# ML estimates for known or invented materials

Formula	Symmetry	Theory	Remark	Result
IrCo3Al8Sb12(1-11) surface	P1	ML-r2SCAN+rVV10	-	surface formation energy 0.96 J m-2
amorphous Hf59Al24Zr11Si6 oxide	-	ML-r2SCAN+rVV10	a learned potential made the glass	dens. 7.43 g/cc
Ti9Mo4Si(0001) surface	P63/mmc	ML-DFT (r2SCAN)	-	vacuum work function 3.61 eV
LuPr3Ti4O14	R-3m	ML-DFT (r2SCAN)	4f levels left out	predicted E_gap 3.33 eV